Rough figures, taken from calculations and perturbed at random

We ran approximate DFT-HSE06 on Sn on Hf's site next to Sn on Hf's site in monoclinic HfO2 (space group P21/c) and found that its binding energy (positive if they attract) (Fermi level at mid-gap) is 0.35 eV. We ran approximate DFT-HSE06 on La on Al's site next to Y on Al's site in α-Al2O3 (space group R-3c) and found that its binding energy (positive if they attract) (La_Al(0) + Y_Al(0) → La_Al–Y_Al(0)) is 0.19 eV. When the Ge_Zr-La_Zr associate in baddeleyite (ZrO2) is calculated with approximate DFT-HSE06, the binding energy (positive if they attract) (Fermi level at the conduction band's bottom) is 0.14 eV. We ran approximate DFT-r2SCAN on migration of the Mn interstitial in ordered ferroelectric ZrHfO4 (charge state +3, unpaired electrons: 4) and found that its migration barrier (along [1 0 0]) is 2.25 eV.